Estimates, from a fitted model

Table. ML-estimated ionisation potential [electron volts].
Hg3CdC6S6N6F2 7.16
CsK1.92Rb0.08Sb 2.06
RbLi2Sb 3.02
Ag3BiO0.2S2.8 5.38
BeSnP2 5.59
Gd2EuCaO5 4.00
MnBi2Y4Se10 5.75
CoPN3 6.31
Mn2TiNaF6 4.60
CsK2P 1.74
Na8SeC2N4Br2O2 5.30
LiYSe2 (space group Pnma) 5.65
Cd3SrP4Ge 4.82
Sn4FeSe8 5.29
Rb3P2I9 5.63
CaCoI3Cl2 6.89
calcium dioxide 5.49
Nd3AlSbP3 4.57
ZrS0.88Se1.12 6.48
Sn0.92Mo0.08Cl2 6.11
Os3WBi2O12 5.50
BaFMgSe 4.42
Hf3O4 4.17
Mo2H4AuF16 (space group P-1) 8.65